# Approximate values from a learned model for possibly hypothetical materials

ML-r2SCAN+rVV10 and r2SCAN gives Ag$_{2}$CdGeTe$_{2}$Se$_{2}$ in Fmm2 an elastic modulus c$_{44}$ of 17.3 GPa.

ML-DFT (r2SCAN) predicts that AgZnAs in F-43m has an elastic modulus c$_{44}$ of 16.8 GPa.

ML-DFT (r2SCAN) predicts that Zr$_{2}$Rh$_{3}$Mn in R$\bar{3}$m has an elastic modulus c$_{44}$ of 63.2 GPa.

ML-DFT (r2SCAN) predicts that Ca2Ni3B6 in Cmmm has an elastic modulus c$_{44}$ of 128.9 GPa.

ML-DFT (r2SCAN) predicts that GeAg2VSeS3 in P1 has an elastic modulus c$_{44}$ of 17.6 GPa.

ML-DFT (r2SCAN) predicts that CoRhAs in P2$_{1}$/c has an elastic modulus c$_{44}$ of 74.1 GPa.

ML-DFT (r2SCAN) gives Sc$_{5}$Nb$_{2}$Co$_{6}$Sn$_{4}$Mo in Immm an elastic modulus c$_{44}$ of 74.8 GPa.

ML-r2SCAN+U predicts that NiPb$_{2}$Ti$_{3}$(PO$_{4}$)$_{6}$ in R3 has an elastic modulus c$_{44}$ of 53.1 GPa.

ML-DFT (r2SCAN) predicts that Sr$_{3}$Ni$_{4}$In$_{2}$ in C2/m has an elastic modulus c$_{44}$ of 27.6 GPa.

ML-r2SCAN+U gives Cr$_{3}$Fe$_{2}$As$_{3}$Se$_{3}$O$_{21}$ in P1 an elastic modulus c$_{44}$ of 43.6 GPa.

ML-DFT (r2SCAN) gives Au4SrAl4 in Cm an elastic modulus c$_{44}$ of 42.5 GPa.

ML-DFT (r2SCAN) predicts that LaCd$_{2}$Ge$_{2}$ in P4/mmm has an elastic modulus c$_{44}$ of 33.5 GPa.

ML-r2SCAN+rVV10 gives Sb$_{2}$S$_{3}$ (diantimony trisulfide) in C2/m an elastic modulus c$_{44}$ of 15.5 GPa.

ML-DFT (r2SCAN) gives V$_{3}$AgCa in Pm$\bar{3}$m an elastic modulus c$_{44}$ of 38.2 GPa.

ML-DFT (r2SCAN) gives Cu4Ir5In in P4/mmm an elastic modulus c$_{44}$ of 112.4 GPa.

ML-r2SCAN+rVV10 predicts that Sb$_{2}$Te$_{3}$ (diantimony tritelluride) in R$\bar{3}$m has an elastic modulus c$_{44}$ of 21.6 GPa.

ML-DFT (r2SCAN) predicts that U3TiAl2TlO14 in Cmc21 has an elastic modulus c$_{44}$ of 43.8 GPa.

ML-DFT (r2SCAN) gives CaBiO(BO$_{3}$) in P2$_{1}$/c an elastic modulus c$_{44}$ of 40.7 GPa.

ML-DFT (r2SCAN) gives Ba2ZnBi4Al3 in P-4m2 an elastic modulus c$_{44}$ of 22.4 GPa.

ML-r2SCAN+rVV10 predicts that Ba$_{2}$SnTe$_{3}$ in Immm has an elastic modulus c$_{44}$ of 11.5 GPa.

ML-r2SCAN+U gives α-Na$_{3}$UO$_{4}$ an elastic modulus c$_{44}$ of 42.0 GPa.

ML-r2SCAN+rVV10 gives BaCdSe$_{2}$ in Pnma an elastic modulus c$_{44}$ of 20.5 GPa.

ML-r2SCAN+rVV10 predicts that TbScAsP in P3 has an elastic modulus c$_{44}$ of 72.9 GPa.

ML-DFT (r2SCAN) predicts that Ca$_{5}$AgIr$_{2}$ in I4/mcm has an elastic modulus c$_{44}$ of 19.9 GPa.